{"formula": "Rb2Rh2GeS6", "sg": "C2/m", "xc": "ML-DFT-r2SCAN", "r2SCAN-calculated gap in the absence of spin-orbit effects [eV]": 1.75}
{"formula": "ZnTe2", "sg": "I4/mmm", "xc": "ML-DFT-r2SCAN", "r2SCAN-calculated gap in the absence of spin-orbit effects [eV]": 0.21}
{"formula": "Zn2InBSe4", "sg": "I-4", "xc": "ML-DFT-r2SCAN", "r2SCAN-calculated gap in the absence of spin-orbit effects [eV]": 1.58}
{"formula": "Cs4AgAuBi2", "sg": "C2/m", "xc": "ML-DFT-r2SCAN", "r2SCAN-calculated gap in the absence of spin-orbit effects [eV]": 1.24}
{"formula": "KCuBr2", "sg": "Cmcm", "xc": "ML-DFT-r2SCAN", "r2SCAN-calculated gap in the absence of spin-orbit effects [eV]": 1.93}
{"formula": "C6H10Rh2I2N2S2", "sg": "P-1", "xc": "ML-DFT-r2SCAN", "r2SCAN-calculated gap in the absence of spin-orbit effects [eV]": 1.78}
{"formula": "CaAl2HfO6", "sg": "I41/a", "xc": "ML-DFT-r2SCAN", "r2SCAN-calculated gap in the absence of spin-orbit effects [eV]": 5.30}
{"formula": "Rb3In(IO3)6", "sg": "P-1", "xc": "ML-DFT-r2SCAN", "r2SCAN-calculated gap in the absence of spin-orbit effects [eV]": 3.68}
{"formula": "C12H14P2O4SZn", "sg": "P-1", "xc": "ML-DFT-r2SCAN", "r2SCAN-calculated gap in the absence of spin-orbit effects [eV]": 3.33}
{"formula": "BaAu2NiSeS3", "sg": "P1", "xc": "ML-DFT-r2SCAN", "r2SCAN-calculated gap in the absence of spin-orbit effects [eV]": 0.52}
{"formula": "Hf14H32N2O8P2", "sg": "P-1", "xc": "ML-DFT-r2SCAN", "r2SCAN-calculated gap in the absence of spin-orbit effects [eV]": 1.29}
{"formula": "C7H5ClN2O", "sg": "P21/c", "xc": "ML-DFT-r2SCAN", "r2SCAN-calculated gap in the absence of spin-orbit effects [eV]": 3.04}